Within ML-r2SCAN meta-GGA, C2PtZn4Ga3 (P-4m2, #115) is found to have a ħω_p (intraband, unscreened) of 4.7 eV. HfAu3C2As2 (P3m1, #156) was studied in ML-r2SCAN meta-GGA, where its ħω_p (intraband, unscreened) equals 4.1 eV. Within ML-r2SCAN meta-GGA, Ga3RuIr2 (I4/mmm, #139) is found to have a ħω_p (intraband, unscreened) of 5.9 eV. Within ML-r2SCAN meta-GGA, ordered ZrTiSb0.5As0.5 (I4mm, #107) is found to have a ħω_p (intraband, unscreened) of 3.1 eV. Cr4Rh7Pt (P-1) was studied in ML-r2SCAN meta-GGA, where its ħω_p (intraband, unscreened) equals 3.7 eV. VRhIrPt (Pmmm, #47) was studied in ML-r2SCAN meta-GGA, where its ħω_p (intraband, unscreened) equals 5.7 eV. Within ML-r2SCAN meta-GGA, Al6SSn2 (P-62m, #189) is found to have a ħω_p (intraband, unscreened) of 5.7 eV. Within ML-r2SCAN meta-GGA, Sc2IrCu3Ga4 (P-4m2) is found to have a ħω_p (intraband, unscreened) of 4.7 eV.